Machine-learning estimates for possibly hypothetical materials (not first-principles results).

Within ML-r2SCAN with HSE06 band edges, a Li-on-Be substitution (Li_Be) in ZnBe₃Se₄ (P-43m, #215) (optimal growth conditions for forming the defect) (remark: further charges may be stable) is found to have a defect formation energy E^f for a mid-gap Fermi level of -0.30 eV.
H on S's site in Zn2SSe (P-4m2) (in the growth that favours it most) was studied in ML-r2SCAN+rVV10 with HSE06 band edges (remark: further charges may be stable), where its defect formation energy E^f for a mid-gap Fermi level equals 1.72 eV.
A Mg interstitial (Mgᵢ) in Mg₆GeO₈ (Fm-3m, #225) (optimal growth conditions for forming the defect) was studied in ML-r2SCAN with HSE06 band edges (remark: further charges may be stable), where its defect formation energy E^f for a mid-gap Fermi level equals 0.14 eV.
S on Cs's site in CsRbS (Pnma) (in the growth that favours it most) was studied in ML-r2SCAN+rVV10 with HSE06 band edges (remark: further charges may be stable), where its defect formation energy E^f for a mid-gap Fermi level equals 1.17 eV.
H in an interstitial position (Hᵢ) in Na₃Li₃As₂O₈ (C2/c, #15) (optimal growth conditions for forming the defect) was studied in ML-r2SCAN with HSE06 band edges (remark: further charges may be stable), where its defect formation energy E^f for a mid-gap Fermi level equals 0.78 eV.
Within ML-r2SCAN+rVV10 with HSE06 band edges, H in an interstitial position (Hᵢ) in Ba₂TiS₄ (Pnma, #62) (optimal growth conditions for forming the defect) (remark: further charges may be stable) is found to have a defect formation energy E^f for a mid-gap Fermi level of 1.30 eV.
A Ti-on-Ta substitution (Ti_Ta) in Cu₆TaNbSe₈ (F-43m, #216) (optimal growth conditions for forming the defect) was studied in ML-r2SCAN with HSE06 band edges (remark: further charges may be stable), where its defect formation energy E^f for a mid-gap Fermi level equals -0.24 eV.
Within ML-r2SCAN+rVV10 with HSE06 band edges, a N-on-As substitution (N_As) in Ba₃SnAs₃ (P2₁/c, #14) (optimal growth conditions for forming the defect) (remark: further charges may be stable) is found to have a defect formation energy E^f for a mid-gap Fermi level of 1.99 eV.
H in an interstitial position (Hᵢ) in BaLaAlTiO₆ (R3, #146) was studied in an ML model of the study of a defect (r2SCAN, against HSE06's band edges) (remark: further charges may be stable), where its energy of formation of the defect with the Fermi energy at the gap centre, in the growth limit that favours it equals 1.01 eV.
H in an interstitial position (Hᵢ) in kesterite Cu₂BeSnSe₄ was studied in an ML model of the study of a defect (r2SCAN, against HSE06's band edges) (remark: further charges may be stable), where its energy of formation of the defect with the Fermi energy at the gap centre, in the growth limit that favours it equals 1.70 eV.
A Cl-on-O substitution (Cl_O) in BaO (Fm-3m, #225) (optimal growth conditions for forming the defect) was studied in ML-r2SCAN with HSE06 band edges (remark: further charges may be stable), where its defect formation energy E^f for a mid-gap Fermi level equals -0.33 eV.
A F-on-S substitution (F_S) in AgZnPS₄ (Pna2₁, #33) (optimal growth conditions for forming the defect) was studied in ML-r2SCAN with HSE06 band edges (remark: further charges may be stable), where its defect formation energy E^f for a mid-gap Fermi level equals 1.49 eV.
A N-on-O substitution (N_O) in YTaO₄ (C2/c, #15) (optimal growth conditions for forming the defect) was studied in ML-r2SCAN with HSE06 band edges (remark: further charges may be stable), where its defect formation energy E^f for a mid-gap Fermi level equals 1.44 eV.
A N-on-O substitution (N_O) in EuLiTe₂O₇ (Ama2, #40) (optimal growth conditions for forming the defect) was studied in ML-r2SCAN with HSE06 band edges (remark: further charges may be stable), where its defect formation energy E^f for a mid-gap Fermi level equals 3.90 eV.
A Cr interstitial (Crᵢ) in Cr₂MoO₈ (Cm, #8) (optimal growth conditions for forming the defect) was studied in ML-r2SCAN with HSE06 band edges (remark: further charges may be stable), where its defect formation energy E^f for a mid-gap Fermi level equals 0.96 eV.
A N-on-S substitution (N_S) in Na₂Li₂Zn₃S₅ (R3m, #160) was studied in an ML model of the study of a defect (r2SCAN, against HSE06's band edges, with one trapped carrier's self-interaction removed) (remark: further charges may be stable), where its energy of formation of the defect with the Fermi energy at the gap centre, in the growth limit that favours it equals 1.82 eV.
Within ML-r2SCAN with HSE06 band edges, Ni on Sb's site in SnSb3(PO4)4 (R3m) (in the growth that favours it most) (remark: further charges may be stable) is found to have a defect formation energy E^f for a mid-gap Fermi level of 0.97 eV.
A Li-on-Sr substitution (Li_Sr) in Ba₃SrZn₂W₂O₁₂ (R3m, #160) (optimal growth conditions for forming the defect) was studied in ML-r2SCAN with HSE06 band edges (remark: further charges may be stable), where its defect formation energy E^f for a mid-gap Fermi level equals 1.23 eV.
Within ML-r2SCAN with HSE06 band edges, an I-on-O substitution (I_O) in ordered Mg₀.₅Zn₀.₅O (P3m1, #156) (optimal growth conditions for forming the defect) (remark: further charges may be stable) is found to have a defect formation energy E^f for a mid-gap Fermi level of 1.25 eV.
P on S's site in HfS2 (R-3m) (in the growth that favours it most) was studied in ML-r2SCAN+rVV10 with HSE06 band edges (remark: further charges may be stable), where its defect formation energy E^f for a mid-gap Fermi level equals 1.73 eV.
Within ML-r2SCAN with HSE06 band edges, Ba vacancy in BaBe2C2O7 (Pmn21) (in the growth that favours it most) (remark: further charges may be stable) is found to have a defect formation energy E^f for a mid-gap Fermi level of -0.59 eV.
Within ML-r2SCAN with HSE06 band edges, Te vacancy in BaTbAgTe3 (Cmcm) (in the growth that favours it most) (remark: further charges may be stable) is found to have a defect formation energy E^f for a mid-gap Fermi level of 2.44 eV.
Within ML-r2SCAN+rVV10 with HSE06 band edges, a Cu interstitial (Cuᵢ) in Sr₃Pb₄Cu₂S₈ (P-1, #2) (optimal growth conditions for forming the defect) (remark: further charges may be stable) is found to have a defect formation energy E^f for a mid-gap Fermi level of 0.70 eV.
In on Mg's site in MgBaO2 (R-3m) was studied in an ML model of the study of a defect (r2SCAN+rVV10, against HSE06's band edges, with one trapped carrier's self-interaction removed) (remark: further charges may be stable), where its energy of formation of the defect with the Fermi energy at the gap centre, in the growth limit that favours it equals -0.62 eV.
A Cl-on-O substitution (Cl_O) in ordered Ba₀.₅Ca₀.₅O (Pnma, #62) (optimal growth conditions for forming the defect) was studied in ML-r2SCAN with HSE06 band edges (remark: further charges may be stable), where its defect formation energy E^f for a mid-gap Fermi level equals 0.45 eV.
Al in an interstitial position (Alᵢ) in AgLuS₂ (Pna2₁, #33) was studied in an ML model of the study of a defect (r2SCAN, against HSE06's band edges) (remark: further charges may be stable), where its energy of formation of the defect with the Fermi energy at the gap centre, in the growth limit that favours it equals 3.40 eV.
Within ML-r2SCAN+rVV10 with HSE06 band edges, a Cu-on-Ga substitution (Cu_Ga) in Ga₂Te₃ (Cc, #9) (optimal growth conditions for forming the defect) (remark: further charges may be stable) is found to have a defect formation energy E^f for a mid-gap Fermi level of 0.27 eV.
An Y-on-In substitution (Y_In) in NaCuIn₂Te₄ (I-42m, #121) (optimal growth conditions for forming the defect) was studied in ML-r2SCAN+rVV10 with HSE06 band edges (remark: further charges may be stable), where its defect formation energy E^f for a mid-gap Fermi level equals 0.96 eV.
Within an ML model of the study of a defect (r2SCAN, against HSE06's band edges), interstitial H in Al6Ge5 (R-3c) (remark: further charges may be stable) is found to have an energy of formation of the defect with the Fermi energy at the gap centre, in the growth limit that favours it of 1.39 eV.
Within ML-r2SCAN with HSE06 band edges, F on O's site in BaSc2O4 (Cmcm) (in the growth that favours it most) (remark: further charges may be stable) is found to have a defect formation energy E^f for a mid-gap Fermi level of -1.67 eV.
Within an ML model of the study of a defect (r2SCAN, against HSE06's band edges), an O interstitial (Oᵢ) in Zr₅O₂N₄I₄ (P-3m1, #164) (remark: further charges may be stable) is found to have an energy of formation of the defect with the Fermi energy at the gap centre, in the growth limit that favours it of 2.28 eV.
Within ML-r2SCAN with HSE06 band edges, a F-on-O substitution (F_O) in CsNdSb₄O₁₂ (P-31m, #162) (optimal growth conditions for forming the defect) (remark: further charges may be stable) is found to have a defect formation energy E^f for a mid-gap Fermi level of -0.10 eV.